ML-r2SCAN predicts that LaSi12 (Fm-3m) has a 650 nm reflectance of 46 %.